| Formula | Symmetry | Functional | Vibrational free energy (1000 K) [meV/atom] |
|---|---|---|---|
| Mg4GeS6 | Cc, no. 9 | ML-r2SCAN | -319 |
| RaAg2GeSe2S2 | C2, no. 5 | ML-r²SCAN+rVV10 | -480 |
| BeIn2Se4 | R-3m, no. 166 | ML-r²SCAN+rVV10 | -415 |
| NaLiMgF4 | Imma, no. 74 | ML-r2SCAN | -244 |
| K2IrBr4Cl2 | I4/mmm, no. 139 | ML-r²SCAN+rVV10 | -504 |
| CoFe2F6 | Pnma, no. 62 | ML-r²SCAN+U | -286 |
| SbCu3Mn4O12 | Im-3, no. 204 | ML-r²SCAN+U | -202 |
| NiZrS3 | Pnma, no. 62 | ML-r²SCAN+rVV10 | -320 |
| Y8Se3O9 | P-1, no. 2 | ML-r²SCAN+rVV10 | -281 |
| NiCoCr4O8 | F-43m | ML-r²SCAN+U | -166 |
| CuHgInSe3 | Cm, no. 8 | ML-r²SCAN+rVV10 | -499 |
| lithium iron fluorosulfate | P1, no. 1 | ML-r²SCAN+U | -186 |
| NaCoAsO4 | Pnma, no. 62 | ML-r²SCAN+U | -225 |
| VTiGe | I4/mmm, no. 139 | ML-r2SCAN | -308 |
| Zn2Fe7SnGe | C2/m, no. 12 | ML-r2SCAN | -369 |
| HfYN2 | P4/mmm, no. 123 | ML-r2SCAN | -245 |